# Neural-network predictions for materials that may not exist (not calculations)

ML-r2SCAN meta-GGA run on ScRhInAl4 [P4/mmm] finished: absorption of a small sphere in water (400 to 700 nm) = 14.3 μm²/μm³
ML-r2SCAN meta-GGA run on Ba2Ga3Sn [R-3m] finished: lowest plasmon = 11.0 eV
ML-r2SCAN meta-GGA run on YIn9Zr2 [P4/mmm] finished: bulk over shear modulus = 2.94
ML-r2SCAN meta-GGA run on CuAl6Zn [Cm] finished: cohesive energy = 3.33 eV/atom